ML estimates for materials that may not exist (not simulated directly)

ML-r²SCAN+U and HSE06 run on Sb2AlLuO6 [R3, no. 146] finished: static relative permittivity = 12.2
ML-r²SCAN and r²SCAN+rVV10 run on Rb2PdTeS [Imm2, no. 44] finished: static relative permittivity = 9.0
ML-r2SCAN meta-GGA run on Ag4HgSi2S7 [Cc, no. 9] finished: static relative permittivity = 12.7
ML-r²SCAN+U and HSE06 run on Cu2FeSc2RhO7 [R3m, no. 160] finished: static relative permittivity = 14.7
ML-r²SCANh run on BaI2O6 [C222_1, no. 20] finished: static relative permittivity = 9.9
ML-r²SCAN and HSE06 run on AgZn2AlO4 (silver zinc aluminum oxide) [I-42m, no. 121] finished: static relative permittivity = 8.6
ML-r²SCAN and r²SCAN+rVV10 run on TlCuO2 (thallium copper oxide) [Cmcm, no. 63] finished: static relative permittivity = 16.3
ML-HSE06 hybrid DFT run on Sr5Nb4O15 [P-3m1] finished: static relative permittivity = 79